ML estimates for materials that may not exist (not simulated directly)

We ran ML-HSE06 on Bi2FeScO6 in P21/c and found that its estimated E_gap is 3.13 eV.